Surrogate-model predictions

Pt$_3$Sn(111) bonded to monoclinic tungsten trioxide-structured WO$_3$(010) was studied in ML-r²SCAN+rVV10 (remark: this method failed a lab check: a work of adhesion's change between two substrates), where its ideal work of separation equals 0.6 J/m^2.

Fm-3m CoSi2(110) on Fm-3m HfN(100) was studied in ML-r²SCAN+rVV10, where its ideal work of separation equals 2.7 J/m^2.

SiC$_2$N$_4$(111)/CdAs$_2$(100) was studied in ML-r²SCAN+rVV10, where its ideal work of separation equals 1 J/m^2.

Pm-3m TbHg(110) on P2/c InNbO4(110) was studied in ML-r²SCAN+rVV10 (remark: this method failed a lab check: work of separation), where its ideal work of separation equals 2.7 J/m^2.